Values estimated by a neural network for known or invented materials:

ML-r2SCAN with HSE06 band edges run on ThRuH6 in R-3m, Nb on Th's site, in the growth that favours it most (remark: further charges may be stable) finished: formation energy with Fermi level in mid gap = 2.80 eV
ML-r2SCAN+rVV10 run on monolayer ZrS2 in contact with RhTe2 finished: unrelaxed work of separation = 0.28 J/m²
ML-r2SCAN+U run on Cs4FeW3O12 in Cc (remark: without LO-TO splitting) finished: highest zone-center phonon = 967 cm⁻¹
ML-r2SCAN+rVV10 run on indium-arsenic-tellurium glass (3 at.% In, 71 at.% As and 26 at.% Te) (remark: a learned potential made the glass) finished: formation energy = 0.11 eV/atom